{"compound": "La3Zn3Ge", "space_group": "Imm2", "system": "(100) surface", "method": "an ML model of the study of adsorption in HSE06+D4 (starting from r2SCAN's structures)", "adsorption energy ΔE_H calculated with HSE06+D4 [eV]": -1.0}
{"compound": "hexagonal Zr2SbN(10-10) surface", "space_group": "P63/mmc, hexagonal", "method": "an ML model of the study of adsorption in HSE06+D4 (starting from r2SCAN's structures)", "adsorption energy ΔE_H calculated with HSE06+D4 [eV]": -0.7}
{"compound": "tetragonal Cu3Os4Zr3Hf3(001) surface", "space_group": "I4mm, tetragonal", "method": "ML-RPBE", "E_ads(H) from RPBE [eV]": -0.5}
{"compound": "Bi25B7O41", "space_group": "Pban", "system": "(121) surface", "method": "an ML model of the study of adsorption in HSE06 (starting from r2SCAN's structures)", "ΔE_ads(CO) at the HSE06 level [eV]": -0.4}
{"compound": "trigonal GaW2(11-20) surface", "space_group": "P-3m1, trigonal", "method": "an ML model of the study of adsorption in HSE06+D4 (starting from r2SCAN's structures)", "adsorption energy ΔE_H calculated with HSE06+D4 [eV]": -1.0}
{"compound": "cubic CoFeGe2(100) surface", "space_group": "Pm-3m, cubic", "method": "ML-RPBE", "E_ads(N) from RPBE [eV]": 0.7}
{"compound": "monoclinic Al2Sr6O(111) surface", "space_group": "C2/m, monoclinic", "method": "an ML model of the study of adsorption in HSE06 (starting from r2SCAN's structures)", "hybrid-DFT (HSE06) adsorption energy for *F [eV]": -3.0}
{"compound": "AgNbTe2", "space_group": "P-3c1", "system": "(12-32) surface", "method": "ML-RPBE", "E_ads(H) from RPBE [eV]": 0.2}
{"compound": "BaFe2Ge5", "space_group": "Cmcm", "system": "(010) surface", "method": "ML-RPBE", "E_ads(N) from RPBE [eV]": 0.5}
{"compound": "rhombohedral Ca3SrGeSi(01-12) surface", "space_group": "R-3m, rhombohedral", "method": "an ML model of the study of adsorption in HSE06+D4 (starting from r2SCAN's structures)", "adsorption energy ΔE_S calculated with HSE06+D4 [eV]": -2.6}
{"compound": "tetragonal TaZrAs(112) surface", "space_group": "I4/mmm, tetragonal", "method": "ML-RPBE", "E_ads(H) from RPBE [eV]": -1.2}
{"compound": "cubic FeP(100) surface", "space_group": "Fm-3m, cubic", "method": "ML-RPBE", "E_ads(O) from RPBE [eV]": 0.4}
{"compound": "tetragonal Be2AuIr(110) surface", "space_group": "P4/mmm, tetragonal", "method": "ML-BEEF-vdW, on RPBE's structures", "E_ads(Cl) from BEEF-vdW [eV]": -1.3}
{"compound": "orthorhombic NbSi2(010) surface", "space_group": "Cmcm, orthorhombic", "method": "an ML model of the study of adsorption in HSE06+D4 (starting from r2SCAN's structures)", "adsorption energy ΔE_H calculated with HSE06+D4 [eV]": -0.2}
{"compound": "trigonal Sc2Th6La2SiC(10-11) surface", "space_group": "P3m1, trigonal", "method": "an ML model of the study of adsorption in HSE06 (starting from r2SCAN's structures)", "hybrid-DFT (HSE06) adsorption energy for *H [eV]": -1.1}
{"compound": "Ba2MgAg2", "space_group": "P4/mbm", "system": "(211) surface", "method": "ML-RPBE", "E_ads(O) from RPBE [eV]": -2.1}